amorphous Al79Na17Zr4 oxide by ML-r2SCAN+rVV10 (remark: a learned potential made the glass) → Young's modulus E 123 GPa
amorphous W72Sb23In5 oxide by ML-r²SCAN (remark: a learned potential made the glass) → total dielectric constant (electronic + ionic) 11.9
Ba$_{6}$FeRh [Amm2] by ML-r2SCAN+rVV10 → free-carrier plasma frequency 1.45 eV
amorphous Mg71Si29 oxynitride with 30% N by ML-r²SCAN (remark: a learned potential made the glass) → energy of formation (E$_{form}$) -2.29 eV per atom
S$_{2}$Si [P4$_{2}$/nmc], S antisite on the Si site by ML-DD-RSH-CAM (remark: further charges may be stable) → ε(+/0) − E$_{v}$ 1.03 eV
AgPd$_{2}$Y$_{7}$ [Cmc2$_{1}$] by ML-BEEF-vdW → estimated E$_{g}$ 0.00 eV
Li$_{2}$Pd$_{2}$S$_{6}$SeTe [C2/m] by ML-HSE06 → estimated E$_{g}$ 1.12 eV
Ga$_{4}$La$_{2}$MnRh$_{3}$ [P$\bar{4}$m2], neutral Rh-site vacancy, Rh-rich by ML-r²SCAN → formation energy 1.68 eV